Estimates, from a fitted model

# ML-estimated fundamental band gap [electronvolts]; ML-estimated volume per atom [Å³]; ML-estimated bulk modulus [GPa]; ML-estimated Debye temperature Θ_D [kelvins]
Mn0.03Cd0.97O: 2.45 13.06 149 340
Cd1 Cu2 I4: 2.80 32.7 20.3 129
Gd1.1Sc0.9Se3: 1.20 24.3 69 244
H2 N3 O9 Rb1: 4.40 12.77 15.9 238
CaCl0.8Br1.2: 6.88 30.7 20.6 199
Al3 Cr3 S16 Sr3 Zr2: 1.47 20.8 54 319
Cu5 K2 O14 Si4: 2.80 12.52 65 426
Y0.2Nd0.8O1.4H0.2: 4.30 14.61 127 378